Neural-network predictions.

Q: What does ML-r2SCAN+rVV10 give for the orthorhombic V3B4 (001)/monoclinic ZrO2 (11-1) interface (remark: this method failed a lab check)?
A: The work of separation is 2.34 J/m².

Q: What does ML-PBEsol give for the Ca2Co2H (010) surface in Cmce?
A: The work function is 2.66 eV.

Task: estimate the ML-RPBE result for the (100) surface plane of calcium monophosphide (CaP) in Fm-3m.
Answer: adsorption energy of CO by RPBE -0.48 eV

Task: estimate the ML-r²SCAN result for Pd4Ag in Immm.
Answer: bulk modulus 164 GPa

Q: What does ML-RPBE give for the FeNb5O14 (1-12) surface in P1?
A: The adsorption energy of H by RPBE is -0.43 eV.

Q: What does ML-HSE06 give for Al4O7F in P1?
A: The estimated band gap is 4.15 eV.

Q: What does ML-G0W0 with spin-orbit coupling give for ordered Ta0.5Nb0.5Ag3Te4 in P-43m?
A: The estimated band gap is 1.86 eV.

Q: What does ML-RPBE give for the Sc6Mg6ReAu11Sn12 (100) surface in Pm?
A: The adsorption energy of H by RPBE is -0.09 eV.

Q: What does ML-r²SCAN give for Sr2CaWO6 in Pmmn?
A: The estimated band gap is 3.39 eV.

Task: estimate the ML-r²SCAN result for the VB2/Si (100) metal-semiconductor junction, with P segregated at the interface.
Answer: interface energy 1.55 J/m²

Task: estimate the ML-r2SCAN with HSE06's shift result for non-crystalline TiO2–Al2O3–CaO (83 mol% TiO2, 13.6 mol% Al2O3, 3.4 mol% CaO) (remark: a learned potential made the glass; this method failed a lab check).
Answer: estimated Tauc gap 4.10 eV

Q: What does ML-r²SCAN give for MgPtAuIn in F-43m?
A: The formation energy is -0.58 eV per atom.